{"formula": "AuPd2Y3(100)", "sg": "P21/m", "xc": "ML-DFT (r2SCAN)", "work function [eV]": 3.3}
{"formula": "Rb10NaAgS16", "sg": "P-4m2", "xc": "ML-DFT (r2SCAN)", "mean lattice thermal conductivity with one isotope of each element at 300 K by the Boltzmann equation in r2SCAN [W/(m K)]": 0.5}
{"formula": "Li4Be3V3O12Cl", "sg": "P-43n", "xc": "ML-hybrid DFT (HSE06)", "electronic permittivity": 2.9}
{"formula": "non-crystalline (Al2O3)0.418(HfO2)0.369(TiO2)0.213", "xc": "ML-r2SCAN+rVV10", "remark": "a learned potential made the glass", "density [g/cm³]": 5.3}
{"formula": "Ti2Ga on Ge(001)", "xc": "ML-DFT (r2SCAN)", "interface energy [J/m²]": 0.4}
{"formula": "CdBa2O3", "sg": "Immm", "xc": "ML-DFT (r2SCAN)", "mean electron mass [electron masses]": 0.4}
{"formula": "Zn(0001) bonded to Ca-terminated orthorhombic perovskite-type CaTiO3(010)", "xc": "ML-r2SCAN+rVV10 with HSE06 band edges", "electron barrier [eV]": 0.9}
{"formula": "non-crystalline (In2O3)0.481(ZnO)0.296(CaO)0.222", "xc": "ML-DFT (r2SCAN)", "remark": "a learned potential made the glass", "static dielectric constant": 15}
{"formula": "Zr3GaC4(111)", "sg": "Pm-3m", "xc": "ML-r2SCAN+rVV10", "work function [eV]": 4.2}
{"formula": "Ca2BaSi2O7", "sg": "P1", "xc": "ML-DFT (r2SCAN)", "remark": "without LO-TO splitting", "top optical phonon [cm⁻¹]": 1014}
{"formula": "Ba15Cu8VO24", "sg": "C2", "case": "Ba and V on each other's sites, charge: 0", "xc": "ML-r2SCAN+U", "energy to exchange two nearby atoms [eV]": 3.3}
{"formula": "non-crystalline (HfO2)0.372(MgO)0.284(SiO2)0.251(La2O3)0.093", "xc": "an ML model of a learned potential", "density [g/cm³]": 5.0}
{"formula": "ThBaCs2Se4", "sg": "P2/m", "case": "at 300 K", "xc": "ML-r2SCAN+rVV10", "isotopically pure lattice thermal conductivity [W/(m K)]": 1.5}
{"formula": "K2PoO3", "sg": "P-3", "xc": "ML-r2SCAN+rVV10", "hole mass [m_e]": 5}
{"formula": "bcc W", "case": "dilute-limit Si incorporation", "xc": "ML-DFT (r2SCAN)", "heat of solution from its element [eV]": 0.5}
{"formula": "MnAsSn", "sg": "P4/nmm", "xc": "ML-DFT-PBEsol", "resistivity at 300 K [μΩ cm]": 54}